# Neural-network predictions for materials that may not exist (not calculations)

## Cs2MgAl6 in I4/mmm
ML-r2SCAN+rVV10 results
G-modulus: 18.2 GPa

## P₆H₁₀Cl₆O₂ in P2₁/c, no. 14
ML-r2SCAN+rVV10 results
electron effective mass: 2.48 mₑ